{"compound": "triclinic C15H16ClCuN3O2", "space_group": "P-1", "method": "ML-r2SCAN+rVV10", "mh [m_0]": 17.7}